Predictions of a model fitted to DFT for real and hypothetical materials (not calculations):

crystal	symmetry	functional	imaginary part of the interband dielectric function at 5 eV
Hf₂Mg₁₆Pd₃Pt₉	P2₁/c	ML-DFT-r2SCAN	5.06
ZrNbBi₆	P4/mmm	ML-DFT-r2SCAN	8.28
Ti2TaPt2Zn2	R-3m	ML-DFT-r2SCAN	11.2
Au2ZnAl	P4mm	ML-DFT-r2SCAN	4.35
ScIrCu4	F-43m	ML-DFT-r2SCAN	7.39
Ho2MgZn3	Fmmm	ML-DFT-r2SCAN	7.35
Zr₂In	P6₃/mmc	ML-DFT-r2SCAN	8.40
Ba₇MgAl₁₄Ni₃Sn₉	Cmcm	ML-DFT-r2SCAN	5.69